Surrogate-model predictions for materials that may not exist (not first-principles results):

[ML-r2SCAN+rVV10 with HSE06 band edges] single-layer GeS supported on Co (0001) (remark: this method failed a lab check): electron injection barrier = 1.02 eV
[ML-r2SCAN+rVV10 with HSE06 band edges] monolayer GaTe on Pd(100) (remark: this method failed a lab check): electron injection barrier = 0.98 eV
[ML-r2SCAN+rVV10 with HSE06 band edges] single-layer GeS supported on PtTe2 (remark: this method failed a lab check): electron injection barrier = 1.18 eV
[ML-r2SCAN+rVV10 with HSE06 band edges] monolayer BiOCl on Bi(01-12) (remark: this method failed a lab check): electron injection barrier = -0.22 eV
[ML-r2SCAN+rVV10 with HSE06 band edges] single-layer WSi2N4 supported on Td-WTe2 (remark: this method failed a lab check): electron injection barrier = 1.58 eV
[ML-r2SCAN+rVV10 with HSE06 band edges] single-layer BiOBr supported on Bi (01-12) (remark: this method failed a lab check): electron injection barrier = -0.34 eV
[ML-r2SCAN+rVV10 with HSE06 band edges] single-layer PbI2 supported on Zn (0001) (remark: this method failed a lab check): electron injection barrier = -0.02 eV
[ML-r2SCAN+rVV10 with HSE06 band edges] single-layer phosphorene supported on Zr (0001) (remark: this method failed a lab check): electron injection barrier = 0.80 eV